Approximate values from a learned model for real and hypothetical materials

[ML-r²SCAN+rVV10 with HSE06 band edges] rock-salt potassium iodide (100)/monoclinic scandium niobate (010) junction: valence band offset of the film with respect to the substrate = 1.39 eV
[ML-r²SCAN+rVV10 with HSE06 band edges] zinc-blende aluminum antimonide (110)/tetragonal Ga2AsP(001) [zincblende (100)] junction: valence band offset of the film with respect to the substrate = 0.12 eV
[ML-r²SCAN+rVV10 with HSE06 band edges] C2/c VS4(11-1) on Ia-3d Y3Al5O12(110): valence band offset of the film with respect to the substrate = 2.18 eV
[ML-r²SCAN+rVV10 with HSE06 band edges] orthorhombic indium monosulfide (010)/orthorhombic ruthenium diarsenide (010) junction, coincidence cell 2: valence band offset of the film with respect to the substrate = -0.15 eV
[ML-r²SCAN+rVV10 with HSE06 band edges] PuBr3-type dysprosium chloride (021)/tetragonal K2HgO2(001) junction (remark: 4f levels left out): valence band offset of the film with respect to the substrate = -3.68 eV
[ML-r²SCAN+rVV10 with HSE06 band edges] P-3m1 Er2O2Se(01-11) on Pm-3m BaSnO3(100), fit 3 (remark: 4f levels left out): valence band offset of the film with respect to the substrate = 2.31 eV
[ML-r²SCAN+rVV10 with HSE06 band edges] Fm-3m KBr(110) on P63/mmc BN(0001): valence band offset of the film with respect to the substrate = 0.18 eV
[ML-r²SCAN+rVV10 with HSE06 band edges] orthorhombic scandium(III) sulfide (001)/gadolinium pyrosilicate (001) [P2_1/c] junction (remark: 4f levels left out): valence band offset of the film with respect to the substrate = 2.44 eV